Estimated by a model fitted to DFT

| crystal | method | remark | interfacial work of separation [J m-2] |
|---|---|---|---|
| cubic TiRe(100) on top of cubic BaF2(110) | ML-r2SCAN+rVV10 | this method failed a lab check: work of separation | 0.92 |
| cubic YAg(111) on top of tetragonal Ti5Te4(110) | ML-r2SCAN+rVV10 | - | 1.28 |